Estimated by a model fitted to DFT

formula	functional	remark	ideal work of separation (W_sep) [J m-2]
P-31c Ti6O(0001) on Ima2 Ba2In2O5(100)	ML-estimated r2SCAN+rVV10	this method failed a lab check: work of separation	4.24
TlErS2(0001)/Zn2V2O7(110) stack	ML-estimated r2SCAN+rVV10	-	0.27
TiPtGe(110)/BaSnO3(100) stack	ML-estimated r2SCAN+rVV10	-	2.66
TiGa3(112)/TaRu(111) stack	ML-estimated r2SCAN+rVV10	-	3.85